Approximate values from a learned model:

amorphous Hf0.7P0.3O2.15/1L-WSe2 heterojunction; ML-r2SCAN with hybrid band edges (remark: a learned potential made the glass; this method failed a lab check); electron barrier: 1.66 eV
amorphous La0.9Mg0.1O1.45/4H-SiC heterojunction; ML-r2SCAN with hybrid band edges (remark: a learned potential made the glass; this method failed a lab check); electron barrier: 0.14 eV
amorphous HfxSi1−xO2 (x = 0.8)/InAlAs2 heterojunction; ML-r2SCAN with hybrid band edges (remark: a learned potential made the glass; this method failed a lab check); electron barrier: 2.08 eV
amorphous Hf0.9La0.1O1.95/SiGe3 heterojunction; ML-r2SCAN with hybrid band edges (remark: a learned potential made the glass; this method failed a lab check); electron barrier: 2.41 eV